Task: estimate the ML-r²SCAN+rVV10 result for TlAgCd2Se4 (space group Cm).
Answer: ε″ (interband, 5 eV) 7.29

Q: What does ML-r2SCAN give for Y₃Ga₅ (space group No. 139)?
A: The ε″ (interband, 5 eV) is 8.8.